Estimates, from a fitted model

# ML-estimated melting point [K]
cesium lanthanum chloride Cs$_{2}$LaCl$_{5}$ 1000
arsenic pentachloride 250
ErSBr 1600
Cu0.7Ni0.3Pd4 1500
Gd-Ir compound GdIr$_{3}$ 2200
Nd-Y-Cu compound NdYCu 990
ZnAlAsO5 (space group P21/c) 1500
Zr-Pt compound Zr$_{2}$Pt 1900